Neural-network predictions (not calculations):

LiLa3Ta2O8F4 in C2/c, Ta vacancy by ML-r2SCAN with HSE06 band edges (remark: further charges may be stable) => charge-state transition level (+/0) referenced to the VBM 1.32 eV
YIrF$_{6}$ in #148, Se replacing F by ML-HSE06 hybrid DFT (remark: further charges may be stable) => charge-state transition level (+/0) referenced to the VBM 1.09 eV
In$_{2}$AlSb$_{3}$ in #119, C replacing Al by ML-r2SCAN+rVV10 with HSE06 band edges (remark: further charges may be stable) => charge-state transition level (+/0) referenced to the VBM 0.43 eV
Bi$_{3}$O$_{2}$S$_{3}$ in #139, As replacing O by ML-r2SCAN+rVV10 with HSE06 band edges (remark: further charges may be stable) => charge-state transition level (+/0) referenced to the VBM 0.44 eV
RaZn$_{2}$(PO$_{4}$)$_{2}$ in #14, Co replacing Zn by ML-r2SCAN with HSE06 band edges (remark: further charges may be stable) => charge-state transition level (+/0) referenced to the VBM 1.80 eV
PmScO$_{3}$ in #62, vacant O site by ML-HSE06 hybrid DFT (remark: further charges may be stable; 4f levels left out) => charge-state transition level (+/0) referenced to the VBM 4.06 eV
Sc2Se3 in Fddd, interstitial Li by ML-HSE06 hybrid DFT (remark: further charges may be stable) => charge-state transition level (+/0) referenced to the VBM 1.47 eV
ullmannite-type BiIrSe, Cl replacing Se by ML-r2SCAN with HSE06 band edges (remark: further charges may be stable) => charge-state transition level (+/0) referenced to the VBM 1.15 eV
lead zirconate titanate 50/50 in #99, Cl replacing O by ML-r2SCAN with HSE06 band edges (remark: further charges may be stable) => charge-state transition level (+/0) referenced to the VBM 2.86 eV
K$_{2}$CdGeSe$_{2}$S$_{2}$ in #42, Sr replacing K by ML-r2SCAN with HSE06 band edges (remark: further charges may be stable) => charge-state transition level (+/0) referenced to the VBM 2.58 eV
CsNaTe in P4/nmm, Ca on Cs's site by ML-HSE06 hybrid DFT (remark: further charges may be stable) => charge-state transition level (+/0) referenced to the VBM 2.85 eV
In7GaAs8 in F-43m, Ga vacancy by ML-HSE06 hybrid DFT (remark: further charges may be stable) => charge-state transition level (+/0) referenced to the VBM 0.42 eV
terbium orthophosphate in #141, vanadium replacing Tb by ML-r2SCAN with HSE06 band edges (remark: further charges may be stable; 4f levels left out) => charge-state transition level (+/0) referenced to the VBM 1.65 eV
Ba(OCN)I in #62, interstitial Ba by ML-r2SCAN with HSE06 band edges (remark: further charges may be stable) => charge-state transition level (+/0) referenced to the VBM 3.79 eV
Ga2S3 in Imm2, In on Ga's site by ML-r2SCAN with HSE06 band edges (remark: further charges may be stable) => charge-state transition level (+/0) referenced to the VBM 0.08 eV
Ba5Sn2P6 in Pbam, C on P's site by ML-HSE06 hybrid DFT (remark: further charges may be stable) => charge-state transition level (+/0) referenced to the VBM 0.26 eV
LiSbS$_{3}$ in #148, Mg replacing Li by ML-HSE06 hybrid DFT (remark: further charges may be stable) => charge-state transition level (+/0) referenced to the VBM 2.04 eV
Ca$_{2}$AuSb in #225, Cr replacing Sb by ML-r2SCAN+rVV10 with HSE06 band edges (remark: further charges may be stable) => charge-state transition level (+/0) referenced to the VBM 0.01 eV
dimagnesium silicate in #62, Al replacing Mg by ML-HSE06 hybrid DFT (remark: further charges may be stable) => charge-state transition level (+/0) referenced to the VBM 6.60 eV
scandium(III) oxide in #12, Cl replacing O by ML-r2SCAN with HSE06 band edges (remark: further charges may be stable) => charge-state transition level (+/0) referenced to the VBM 4.84 eV
CsSm(CO$_{3}$)$_{2}$ in #15, Zr replacing Sm by ML-r2SCAN with HSE06 band edges (remark: further charges may be stable; 4f levels left out) => charge-state transition level (+/0) referenced to the VBM 4.33 eV
aluminum trifluoride in #167, interstitial H atom by ML-r2SCAN with HSE06 band edges (remark: further charges may be stable) => charge-state transition level (+/0) referenced to the VBM 6.89 eV
lithium indate in #166, O-on-In antisite defect by ML-HSE06 hybrid DFT (remark: further charges may be stable) => charge-state transition level (+/0) referenced to the VBM 1.50 eV
Bi$_{2}$Te$_{2}$S in #166, F replacing Te by ML-HSE06 hybrid DFT (remark: further charges may be stable) => charge-state transition level (+/0) referenced to the VBM 0.73 eV